ML-r2SCAN+rVV10 gives PtTlPb(210) surface (space group P4/mbm, #127) a specific surface energy of 0.7 J m⁻².
ML-PBEsol gives TiTa2C2(0001) surface (space group P-3m1, #164) a specific surface energy of 2.9 J m⁻².
ML-r2SCAN gives Sr2Ga2Se2S3(0001) surface (space group P-3m1, #164) a specific surface energy of 0.0 J m⁻².
ML-r2SCAN predicts that TiTa5Sn2(103) surface (space group P-4m2, #115) has a specific surface energy of 2.0 J m⁻².